Estimates for ideal, clean interfaces

At the ML-estimated r²SCAN+rVV10 level, a film of hexagonal MoTe2(0001) on GaSb(100) shows a work per unit area to separate the interface into two free surfaces of 0.29 J/m².
According to ML-estimated r²SCAN+rVV10, a film of BaO2(001) on BaSe3(001) has a work per unit area to separate the interface into two free surfaces of 0.29 J/m².
According to ML-estimated r²SCAN+rVV10, P6/mmm LaCu2(10-11) on F-43m BeSe(110) (remark: this method failed a lab check: work of separation) has a work per unit area to separate the interface into two free surfaces of 1.06 J/m².
According to ML-estimated r²SCAN+rVV10, P-62m Pd2Ge(11-21) on C2/m As2Te3(100) (remark: this method failed a lab check: work of separation) has a work per unit area to separate the interface into two free surfaces of 0.95 J/m².
At the ML-estimated r²SCAN+rVV10 level, a film of Au(110) on AgI(110) (remark: this method failed a lab check: work of separation) shows a work per unit area to separate the interface into two free surfaces of 0.94 J/m².
According to ML-estimated r²SCAN+rVV10, a film of Pb(111) on ScB12(110) has a work per unit area to separate the interface into two free surfaces of 1.83 J/m².
According to ML-estimated r²SCAN+rVV10, a film of Ti3SiC2(0001) on Ag3Sn(100) has a work per unit area to separate the interface into two free surfaces of 3.59 J/m².
According to ML-estimated r²SCAN+rVV10, a film of FePd(001) on Mo2N(001) has a work per unit area to separate the interface into two free surfaces of 4.66 J/m².